Machine-learning estimates, not calculations

Q: What does estimated r²SCAN+rVV10 give for a film of trigonal Ta2C (10-10) on hexagonal Hf5Si3 (0001)?
A: The work of separation is 4.95 J/m2.

Q: What does estimated r²SCAN+rVV10 give for a film of hexagonal NbSi2 (10-10) on cubic GaP (110) (remark: this method failed a lab check: work of separation)?
A: The work of separation is 1.66 J/m2.

Q: What does estimated r²SCAN+rVV10 give for a film of tetragonal Ni3P (110) on loellingite FeAs2 (101) (remark: this method failed a lab check: work of separation)?
A: The work of separation is 2.18 J/m2.

Q: What does estimated r²SCAN+rVV10 give for a film of perovskite KMgH3 (110) on cubic CeO2 (110)?
A: The work of separation is 1 J/m2.

Task: estimate the estimated r²SCAN+rVV10 result for a film of cubic V3Sb (111) on fcc Pt (111).
Answer: work of separation 5.11 J/m2

Q: What does estimated r²SCAN+rVV10 give for a film of face-centered cubic Ni (111) on tetragonal Nb21S8 (100)?
A: The work of separation is 3.64 J/m2.

Task: estimate the estimated r²SCAN+rVV10 result for a film of monoclinic Pd5B2 (100) on bcc Na (110).
Answer: work of separation 1.82 J/m2

Task: estimate the estimated r²SCAN+rVV10 result for a film of monoclinic Pd5B2 (100) on cubic ScPd3 (111).
Answer: work of separation 3.31 J/m2

Task: estimate the estimated r²SCAN+rVV10 result for a film of hexagonal NbAu2 (10-10) on hexagonal Sr (10-10).
Answer: work of separation 2.66 J/m2

Q: What does estimated r²SCAN+rVV10 give for P42/mnm MoO2(101) on P63/mmc CuAlO2(11-20) (remark: this method failed a lab check: work of separation)?
A: The work of separation is 1.89 J/m2.

Task: estimate the estimated r²SCAN+rVV10 result for a film of orthorhombic ScGe (010) on D03 Fe3Al (110).
Answer: work of separation 2.77 J/m2

Task: estimate the estimated r²SCAN+rVV10 result for a film of tetragonal NbTe4 (100) on trigonal CaIr2P2 (10-10) (remark: this method failed a lab check: work of separation).
Answer: work of separation 1.33 J/m2

Q: What does estimated r²SCAN+rVV10 give for a film of tetragonal NbAs (001) on cubic Co2MnSi (110)?
A: The work of separation is 4.3 J/m2.

Task: estimate the estimated r²SCAN+rVV10 result for a film of NaCl-type ErAs (100) on tetragonal Zr3Te (110).
Answer: work of separation 2.32 J/m2

Q: What does estimated r²SCAN+rVV10 give for a film of bcc Na (100) on tetragonal TaO2 (100)?
A: The work of separation is 0.89 J/m2.

Task: estimate the estimated r²SCAN+rVV10 result for a film of cubic KZnF3 (100) on tetragonal Ba2PbO4 (001).
Answer: work of separation 0.91 J/m2